Machine-learning estimates, not calculations

Q: What does ML-estimated r2SCAN give for Cd substituting Hf and migrating via a Hf vacancy [-6] in HfO2 (monoclinic)?
A: The energy barrier for diffusion (excluding formation) is 2.36 eV.

Task: estimate the estimated HSE06 result for substitutional Sn on the Si site and a single C vacancy on neighbouring sites in 4H-SiC.
Answer: E_B (neutral) 1.66 eV

Q: What does ML-predicted HSE06 give for a nearest-neighbor pair of a P_Al substitution and C in place of one Al atom in α-Al2O3?
A: The binding energy (positive if they attract) (C_Al(+1) + P_Al(0) → C_Al–P_Al(+1)) is 2.79 eV.

Task: estimate the ML-predicted r2SCAN result for interstitially diffusing Se in the +2 charge state in YOF (R-3m) (rhombohedral).
Answer: hopping barrier for long-range diffusion 1.54 eV

Q: What does ML-HSE06 give for the C_i-Si_i pair in silicon?
A: The binding energy associated with C_i(0) + Si_i(0) → C_i–Si_i(0) is 3.27 eV.

Task: estimate the estimated HSE06 result for interstitial Li beside substitutional Al on the Zr sublattice in monoclinic ZrO2.
Answer: energy gain upon Al_Zr(0) + Li_i(+1) → Al_Zr–Li_i(+1) 0.75 eV

Q: What does surrogate HSE06 give for the Cl_i defect and the Ge-on-C substitution on neighbouring sites in C (Fd-3m) (remark: shallow levels aren't counted)?
A: The position of the 0/-1 level above the VBM is 4.17 eV.

Q: What does estimated HSE06 give for Cl on N's site next to S on N's site in wurtzite GaN (P63mc) (remark: shallow levels aren't counted)?
A: The transition level above valence band (+3/+1) is 2.62 eV.

Q: What does surrogate r2SCAN give for Sr_Mg–V_Mg pair in the -2 charge state in MgO (Fm-3m) (rock-salt)?
A: The activation energy for migration is 2.37 eV.

Q: What does surrogate HSE06 give for the Fe_Al-Mg_Al pair in wurtzite AlN (remark: shallow levels aren't counted)?
A: The 0/-1 level, VBM-referenced is 1.09 eV.